K$_{3}$ZnHg$_{2}$F$_{9}$ (P6$_{3}$) by ML-r2SCAN shifted to the HSE06 gap -> predicted onset above band gap 1.026 eV
CsRb$_{2}$Pb$_{3}$I$_{3}$O$_{18}$ (P3m1) by ML-r2SCAN shifted to the HSE06 gap -> predicted onset above band gap 0.668 eV
Cs2NaLiSn2Se4 (P21/c) by ML-r2SCAN+rVV10 shifted to the HSE06 gap -> predicted onset above band gap 0.157 eV
LiDyGeS$_{3}$ (P2$_{1}$/m) by ML-r2SCAN+rVV10 shifted to the HSE06 gap (remark: 4f levels left out) -> predicted onset above band gap 0.230 eV
Cu$_{2}$MgTi$_{2}$O$_{7}$ (P2$_{1}$/c) by ML-r2SCAN shifted to the HSE06 gap -> predicted onset above band gap 0.083 eV
magnesium silicon nitride (Pmc2$_{1}$) by ML-r2SCAN shifted to the HSE06 gap -> predicted onset above band gap 0.574 eV
La$_{6}$H$_{16}$CuCl$_{10}$O$_{8}$ (P-1) by ML-r2SCAN+rVV10 shifted to the HSE06 gap -> predicted onset above band gap 0.632 eV
Y$_{2}$Te$_{3}$O$_{12}$ (Pbcn) by ML-r2SCAN shifted to the HSE06 gap -> predicted onset above band gap 0.547 eV
SrScF$_{5}$ (P4/nmm) by ML-r2SCAN shifted to the HSE06 gap -> predicted onset above band gap 0.225 eV
K2Li2GeO4 (P-1) by ML-r2SCAN shifted to the HSE06 gap -> predicted onset above band gap 0.353 eV
BiAlIr$_{2}$S$_{6}$ (P2$_{1}$/m) by ML-r2SCAN shifted to the HSE06 gap + spin-orbit coupling -> predicted onset above band gap 0.246 eV
CuIn$_{5}$Se$_{4}$S$_{4}$ (P-42m) by ML-r2SCAN+rVV10 shifted to the HSE06 gap -> predicted onset above band gap 0.085 eV
LaMgAlS$_{4}$ (Imma) by ML-r2SCAN shifted to the HSE06 gap -> predicted onset above band gap 0.878 eV
SrCa2(PO4)2 (R-3m) by ML-r2SCAN shifted to the HSE06 gap -> predicted onset above band gap 0.223 eV
Pr$_{4}$O$_{4}$Te$_{3}$ (Amm2) by ML-r2SCAN shifted to the HSE06 gap + spin-orbit coupling (remark: 4f levels left out) -> predicted onset above band gap 0.213 eV
K$_{2}$ScBr$_{5}$ (R3m) by ML-r2SCAN shifted to the HSE06 gap -> predicted onset above band gap 0.116 eV
BaCaMnF7 (P21/c) by ML-r2SCAN+U shifted to the HSE06 gap -> predicted onset above band gap 0.215 eV
C$_{2}$H$_{6}$S$_{2}$ (Fdd2) by ML-r2SCAN+rVV10 shifted to the HSE06 gap -> predicted onset above band gap 0.112 eV
rubidium titanyl phosphate (Pnna) by ML-r2SCAN shifted to the HSE06 gap -> predicted onset above band gap 0.075 eV
ordered Ge$_{7}$Cs$_{5}$LiO$_{3}$ (P2$_{1}$/c) by ML-r2SCAN+rVV10 shifted to the HSE06 gap -> predicted onset above band gap 0.110 eV
Ba4SrBi6TeO16 (P-1) by ML-r2SCAN shifted to the HSE06 gap -> predicted onset above band gap 0.311 eV
Li$_{2}$Pb$_{3}$ThS$_{6}$ (C2/m) by ML-r2SCAN+rVV10 shifted to the HSE06 gap -> predicted onset above band gap 0.459 eV
In$_{2}$AlAsP$_{2}$ (Cc) by ML-r2SCAN+rVV10 shifted to the HSE06 gap -> predicted onset above band gap 0.085 eV
Cs$_{4}$ZnPI$_{5}$Br$_{4}$ (P-1) by ML-r2SCAN+rVV10 shifted to the HSE06 gap -> predicted onset above band gap 0.140 eV
C$_{5}$H$_{9}$LiO$_{2}$ (P2$_{1}$/c) by ML-r2SCAN shifted to the HSE06 gap -> predicted onset above band gap 0.119 eV
YAgNiF$_{6}$ (P-31c) by ML-r2SCAN+U shifted to the HSE06 gap -> predicted onset above band gap 0.612 eV
NiVTcO$_{7}$ (P2$_{1}$/m) by ML-r2SCAN+U shifted to the HSE06 gap -> predicted onset above band gap 0.087 eV
Ba$_{2}$AlS$_{4}$ (P-1) by ML-r2SCAN+rVV10 shifted to the HSE06 gap -> predicted onset above band gap 0.472 eV
Ag$_{3}$NbTe$_{3}$S (R3m) by ML-r2SCAN shifted to the HSE06 gap -> predicted onset above band gap 0.639 eV
LaNi2Bi6MoO16 (C2) by ML-r2SCAN+U+rVV10 shifted to the HSE06 gap -> predicted onset above band gap 0.120 eV
ordered Mg$_{0.5}$Zn$_{0.5}$P$_{2}$ (P4$_{1}$) by ML-r2SCAN+rVV10 shifted to the HSE06 gap -> predicted onset above band gap 0.247 eV
Ba$_{6}$Zn$_{6}$ZrS$_{14}$ (Cm) by ML-r2SCAN+rVV10 shifted to the HSE06 gap -> predicted onset above band gap 0.293 eV